Learned estimates of DFT results for possibly hypothetical materials (not first-principles results)

RhPb2 on AlN(000-1); ML-r2SCAN with HSE06 band edges (remark: this method failed a lab check); φ_Bn 3.76 eV
Ta₃Sn/Ge(100) interface; ML-r2SCAN with HSE06 band edges (remark: this method failed a lab check); φ_Bn 0.57 eV